# Values estimated by a neural network for known or invented materials (not calculations)

[ML-HSE] BaCr2HoO8 in C2 (remark: 4f levels left out): estimated Eg = 1.56 eV